Estimates, from a fitted model

For each compound: ML-estimated energy gap [electronvolts]; ML-estimated Debye temperature [K]
cubic In₄As₃P (No. 216): 0.59, 254
Cs₃Lu(PO₄)₂: 6.96, 281
monoclinic KCoC₃N₃ (No. 14): 3.61, 291
orthorhombic GeH₅CI₂.₄Cl₀.₆N₂ (No. 38): 2.14, 160
Ag₂TeSe₀.₃S₂.₇: 1.68, 156
K₂LiScHgI₇: 2.30, 118
SrP₁.₆N₀.₄: 1.35, 311
terbium yttrium molybdenum oxide (Tb₀.₁₆Y₁.₈₄Mo₃O₁₂): 3.68, 331